Values estimated by a neural network for materials that may not exist:

Compound & Symmetry & Theory & Mean electron mass [m_e] \\
\hline
Ca2CuHf2O7 & Pna21, #33 & ML-r²SCAN & 13.7 \\
NbBr4F & P-1 & ML-r2SCAN+rVV10 & 5.2 \\